* RbNdW2O8 (P63/mmc), at 300 K: ML-r²SCAN κ_lat (grain size 100 nm) 1.61 W/(m·K)
* Ti2Pd9Al (P4/mmm): ML-r²SCAN shear-wave speed cs 2.83 km/s